Approximate values from a learned model for known or invented materials (not simulated directly):

Formula; Symmetry; Theory; Average elastic wave velocity vm [km s⁻¹]
AsSbSe₂Zr₄; P-6m2; ML-DFT (r2SCAN); 3.18
AlAs₂N₂Sc₃; Pca2₁; ML-DFT (r2SCAN); 4.19
CsCa4Co5O15; P4/mmm; ML-r²SCAN+U; 4.24
SY₄; P4/mmm; ML-DFT (r2SCAN); 2.97
HfIr₂Nb₂Sn₂Ti; P-4m2; ML-DFT (r2SCAN); 2.84
Ta2MoIr; P4/mmm; ML-DFT (r2SCAN); 2.85
Ba₂BiS₃; Immm; ML-r²SCAN+rVV10; 2.36
CCa₂IrN; P4/mmm; ML-DFT (r2SCAN); 3.45
As₇Gd₂Ni₁₂; P-6; ML-DFT (r2SCAN); 2.79
AgCo₂Pd₉; P4/mmm; ML-DFT (r2SCAN); 2.54
Ga₃IrPd₂Sc₃; Ima2; ML-DFT (r2SCAN); 2.70
CGeTiZr; C2/m; ML-DFT (r2SCAN); 4.48
BeIr₂Si; Fm-3m; ML-DFT (r2SCAN); 3.16
In₆MoO₁₂; R-3; ML-DFT (r2SCAN); 3.45
BiCa₂Mg₄Si₃; P-4m2; ML-DFT (r2SCAN); 3.23
Ca₃Rh₂Sb₄; C2/m; ML-r²SCAN+rVV10; 2.23